Surrogate-model predictions for known or invented materials (not calculations)

Ca3Cu12CSn16O48 (space group Fmm2) by ML-HSE06 hybrid DFT -> estimated band gap 1.10 eV
PrLa(CAs)6 (space group P63/mmc) by ML-r2SCAN meta-GGA -> mean electron mass 0.54 m_e